# Output of a DFT surrogate for real and hypothetical materials

ML-r2SCAN+rVV10 run on amorphous La0.61Y0.39O0.673N0.551 (remark: a learned potential made the glass) finished: density = 5.7 g/cc